Task: estimate the ML-r2SCAN meta-GGA result for largely disordered HfAl deposited on HfO2, with 7 interfacial O atoms per nm² (remark: a learned potential made the glass; this method failed a lab check).
Answer: EWF 3.5 eV

Q: What does ML-r2SCAN meta-GGA give for Ca2In2Ag3Ge [C2/c]?
A: The estimated energy gap is 0.0 eV.

Q: What does ML-r2SCAN meta-GGA give for C5H7N3 [P212121]?
A: The ε(0) is 3.7.

Task: estimate the ML-r2SCAN+rVV10 result for SbB [C2/m] (remark: without LO-TO splitting).
Answer: highest optical phonon frequency at Γ 1084 cm⁻¹